Estimated by a model fitted to DFT

| compound | case | method | reaction energy gain for Be_Hf(-2) + W_Hf(+2) → Be_Hf–W_Hf(0) [eV] |
|---|---|---|---|
| monoclinic HfO2 | W occupying one Hf site next to Be at a site normally held by Hf | ML-predicted HSE06 | 1.43 |